Machine-learning estimates, not calculations

- monoclinic ZrO2 [P21/c], magnesium atom occupying a zirconium site next to an extra, interstitial beryllium atom: ML-HSE06 (remark: shallow levels aren't counted) E(0/-2) − E_VBM 4.85 eV
- monoclinic HfO2 [P21/c], Na_Hf-N_i pair: ML-HSE06 (remark: shallow levels aren't counted) ε(+3/+2) above the valence band maximum 0.24 eV